Learned estimates of DFT results for real and hypothetical materials.

- YAg₃PdO₄ in C2/m, chromium atom occupying a palladium lattice site: ML-r2SCAN with HSE06 band edges (remark: further charges may be stable) (0/−1) thermodynamic transition level above the valence band edge 1.71 eV
- HgCaO2 in R-3m, Li on Ca's site: ML-r2SCAN with HSE06 band edges (remark: further charges may be stable) (0/−1) thermodynamic transition level above the valence band edge 0.85 eV
- CdSnP₂ in I-42d, aluminum atom occupying a tin lattice site: ML-DD-RSH-CAM (remark: further charges may be stable) (0/−1) thermodynamic transition level above the valence band edge 0.00 eV
- AlP in F-43m, C on P's site: ML-DD-RSH-CAM (remark: further charges may be stable) (0/−1) thermodynamic transition level above the valence band edge 0.18 eV
- AgInGeTe₄ in I-4, magnesium atom occupying an indium lattice site: ML-r2SCAN+rVV10 with HSE06 band edges (remark: further charges may be stable) (0/−1) thermodynamic transition level above the valence band edge 0.02 eV
- Ca₅Sn₂P₆ in Pbam, tin interstitial: ML-hybrid DFT (HSE06) (remark: further charges may be stable) (0/−1) thermodynamic transition level above the valence band edge 0.89 eV
- K₂Zn(H₂N₂O₇)₂·2H₂O in P-1, potassium vacancy: ML-hybrid DFT (HSE06) (remark: further charges may be stable) (0/−1) thermodynamic transition level above the valence band edge 0.95 eV
- BaTe₂ in I4/mcm, dysprosium atom occupying a tellurium lattice site: ML-hybrid DFT (HSE06) (remark: further charges may be stable; 4f levels left out) (0/−1) thermodynamic transition level above the valence band edge 0.64 eV
- GeP in Cmc2₁, phosphorus vacancy: ML-DD-RSH-CAM (remark: further charges may be stable) (0/−1) thermodynamic transition level above the valence band edge 0.45 eV
- MgInAlS₄ in R3m, antisite aluminum on the magnesium sublattice: ML-hybrid DFT (HSE06) (remark: further charges may be stable) (0/−1) thermodynamic transition level above the valence band edge 2.63 eV
- Sc₂HgSiTe₂Se₂ in C2, nitrogen atom occupying a tellurium lattice site: ML-r2SCAN+rVV10 with HSE06 band edges (remark: further charges may be stable) (0/−1) thermodynamic transition level above the valence band edge 0.03 eV
- MgSe in Fm-3m, As on Se's site: ML-r2SCAN with HSE06 band edges (remark: further charges may be stable) (0/−1) thermodynamic transition level above the valence band edge 0.92 eV
- CaIn₄O₇ in P-42m, nitrogen atom occupying an oxygen lattice site: ML-r2SCAN with HSE06 band edges (remark: further charges may be stable) (0/−1) thermodynamic transition level above the valence band edge 1.80 eV
- CuHg2GaS4 in I-4, N on S's site: ML-hybrid DFT (HSE06) (remark: further charges may be stable) (0/−1) thermodynamic transition level above the valence band edge 0.14 eV
- CdS2 in Pa-3, N on S's site: ML-hybrid DFT (HSE06) (remark: further charges may be stable) (0/−1) thermodynamic transition level above the valence band edge 0.41 eV
- Mg₃HgS₄ in P-43m, antisite mercury on the sulfur sublattice: ML-r2SCAN+rVV10 with HSE06 band edges (remark: further charges may be stable) (0/−1) thermodynamic transition level above the valence band edge 3.03 eV